Estimated by a model fitted to DFT

* monoclinic ZrO2 (P21/c), Li on Zr's site next to Sc on Zr's site: ML-predicted HSE06 Eb ((Li_Zr-Sc_Zr)⁻ formed from Li_Zr⁰ + Sc_Zr⁻, positive = bound) 0.48 eV
* monoclinic hafnium(IV) oxide, lanthanum–rhenium defect pair (La_Hf–Re_Hf): ML-estimated HSE06 Eb (Fermi level at the conduction band minimum, positive = bound) -0.18 eV
* wurtzite gallium mononitride, chlorine–lithium defect pair (Cl_i–Li_i): ML-estimated HSE06 Eb ((Cl_i-Li_i)⁰ formed from Cl_i⁻ + Li_i⁺, positive = bound) 0.92 eV
* 4H-carborundum (P63mc), tin–carbon defect pair (Sn_C–C_i): ML-estimated HSE06 Eb ((Sn_C-C_i)²⁺ formed from Sn_C⁰ + C_i²⁺, positive = bound) 1.42 eV
* diamond cubic Si (Fd-3m), interstitial Co next to interstitial Si: ML-HSE06 Eb ((Co_i-Si_i)⁰ formed from Co_i⁰ + Si_i⁰, positive = bound) 1.56 eV
* alpha-Al2O3 (R-3c), Fe on Al's site next to I on O's site: estimated HSE06 Eb ((Fe_Al-I_O)⁻ formed from Fe_Al²⁻ + I_O⁺, positive = bound) 2.06 eV
* β-gallium sesquioxide (C2/m), sulfur–tantalum defect pair (S_O–Ta_Ga): ML-estimated HSE06 Eb ((S_O-Ta_Ga)²⁺ formed from S_O⁰ + Ta_Ga²⁺, positive = bound) -0.37 eV
* zinc-blende gallium monoarsenide (F-43m), beryllium–scandium defect pair (Be_Ga–Sc_Ga): ML-HSE06 Eb (Fermi level at the conduction band minimum, positive = bound) 0.03 eV
* C (Fd-3m), P on C's site next to interstitial Na: ML-estimated HSE06 Eb (neutral defects, positive = bound) 1.39 eV
* diamond-cubic germanium, boron–chlorine defect pair (B_Ge–Cl_Ge): ML-estimated HSE06 Eb ((B_Ge-Cl_Ge)⁺ formed from B_Ge⁻ + Cl_Ge²⁺, positive = bound) 0.58 eV
* hafnium zirconate (HfZrO4) (Pc), barium–tungsten defect pair (Ba_Hf–W_Hf), alloy with ordered site occupancy: ML-predicted HSE06 Eb ((Ba_Hf-W_Hf)³⁺ formed from Ba_Hf⁺ + W_Hf²⁺, positive = bound) -0.07 eV